These calculated values have been blurred a little, so none is exact

At the approximate HSE06 level, the nearest-neighbour pair of the Ca-on-Al substitution and Ge at a site normally held by Al in corundum (Al2O3) shows a binding energy (attraction positive) for Ca_Al(-1) + Ge_Al(-1) → Ca_Al–Ge_Al(-2) of -0.16 eV.
According to approximate HSE06, Ca on Al's site next to a vacancy of N in wurtzite AlN has a 0/-1 ionization level above the VBM of 4.42 eV.
At the approximate HSE06 level, Ga substituting for Si directly beside Zn substituting for Si in diamond cubic Si in Fd-3m shows a binding energy (positive if they attract) (between neutral defects) of 0.95 eV.
At the approximate HSE06 level, one C atom in place of a host O atom and the Al_Zr substitutional defect side by side in monoclinic ZrO2 in P21/c shows an energy lowering upon pairing, Al_Zr(-1) + C_O(-2) → Al_Zr–C_O(-3) of -0.09 eV.
At the approximate HSE06 level, one Zr atom in place of a host Hf atom next to the Sr-on-Hf substitution in monoclinic HfO2 in P21/c (remark: the host may rearrange around Sr_Hf(0)) shows a binding energy of the 0 complex of -0.75 eV.
According to approximate HSE06, Al on the Ga site next to substitutional S on the O sublattice in β-Ga2O3 (remark: Al_Ga–S_O(+6) can rearrange into a lower defect; Al_Ga–S_O(+6) may not be converged; the host may rearrange around Al_Ga–S_O(+6); S_O(+4) may not be converged; the host may rearrange around S_O(+4)) has a binding energy associated with Al_Ga(0) + S_O(+4) + 2 h⁺ → Al_Ga–S_O(+6) of 0.04 eV.
According to approximate HSE06, a complex of P replacing a Ge atom and a V_Ge vacancy in quartz-type GeO2 (remark: the host may rearrange around P_Ge–v_Ge(+1); the host may rearrange around P_Ge–v_Ge(0); P_Ge–v_Ge can rearrange into a lower defect) has a +1/0 thermodynamic level (from VBM) of 3.2 eV.
According to approximate HSE06, F substituting for O paired with N substituting for O at nearest-neighbour distance in bixbyite In2O3 has a binding energy (positive if they attract) (F_O(+1) + N_O(-1) → F_O–N_O(0)) of 0.85 eV.
At the approximate HSE06 level, a nearest-neighbor pair of Ta replacing a Hf atom and Mg replacing a Hf atom in HfZrO4 in Pc (an ordered alloy) (remark: the host may rearrange around Mg_Hf(0)) shows a neutral-state association energy of 3.6 eV.
According to approximate HSE06, B migration by the vacancy mechanism in Ge in Fd-3m (diamond-cubic, on Ge's site, paired with a vacancy of Ge, charge -1) (remark: At the lowest form or the saddle a carrier is only weakly bound, and spreads over much of the supercell) has a migration enthalpy (in all three dimensions) of 2.07 eV.
At the approximate r2SCAN level, sulfur migration by the vacancy mechanism in SiC in F-43m (3C, on Si's site, paired with a vacancy of Si, charge +1, unpaired electrons: 1) shows a long-range migration barrier (in all three dimensions) of 5.49 eV.